Output of a DFT surrogate (not first-principles results).

[ML-r2SCAN] Y₄Rh₂Au (R3̄m, No. 166): plasma frequency ωp = 4.07 eV